ML estimates for known or invented materials:

Crystal  Space group  Case  Functional  Surface energy σ [J/m²]
Zn3Al8  C2/c  (10-1) surface  ML-r²SCAN+rVV10  1.02
SnNi2Te2Se  Cc  (13-3) surface  ML-r²SCAN  0.38
GdLaOS2  Pnma  (001) surface  ML-r²SCAN  0.70
Zr3Ba8Sb4O24  I4/mmm  (101) surface  ML-r²SCAN  1.27